Formula; Symmetry; Theory; Effective mass of electrons [m0]
MgHg2O2; R-3m; ML-DFT-r2SCAN; 0.32
KCa4(BO3)3; Ama2; ML-DFT-r2SCAN; 0.62
BaLi4CaThAs2P2; Cm; ML-DFT-r2SCAN; 0.51
K4CaSe3; Cc; ML-r2SCAN+rVV10; 0.36
K3BeF5; I4/mcm; ML-DFT-r2SCAN; 0.58
Na2Ru(GeO)(GeO2)2Cl3; P2_1/m; ML-DFT-r2SCAN; 8.7
B12H8Br2FeN4; Pnnm; ML-r2SCAN+rVV10; 7.4
Lu2Cd2AsPO2; P4mm; ML-DFT-r2SCAN; 0.28
Cu2CdTiTe4; P-42m; ML-DFT-r2SCAN; 1.69
CsNp3O9; Pm; ML-DFT-r2SCAN; 3.9
C4H8ClCuOS; P21/c; ML-HSE06 with spin-orbit coupling where it matters, over all directions; 2.47
C22H20Ag2F6N4O6Se2; P-1; ML-r2SCAN+rVV10; 5.6
AgRb3Np2S6; C2/m; ML-DFT-r2SCAN; 14.2
LiLu2AgTe4; P-4; ML-r2SCAN+rVV10; 0.52
W10H10Cl4OTi2; P2_1/c; ML-r2SCAN+rVV10; 3.7
Sr16TeSe12S3; I4mm; ML-r2SCAN+rVV10; 0.42
LiY(CN2)2; Pbcn; ML-DFT-r2SCAN; 1.57
KSeOCl4; C2; ML-r2SCAN+U+rVV10; 3.2
Mn2Cu3Br2Cl3; R-3; ML-r2SCAN+rVV10; 0.39
La2Nb3O8Cr2; Pnnm; ML-DFT-r2SCAN; 2.26
AlTa(PO4)2; C2/m; ML-DFT-r2SCAN; 4.3
Mg2Be3Ag2SnTe8; I-42m; ML-r2SCAN+rVV10; 0.37
Cs3CaCd2Br9; P-3m1; ML-r2SCAN+rVV10; 0.30
BaYCuTeS2; Cmcm; ML-r2SCAN+rVV10; 0.66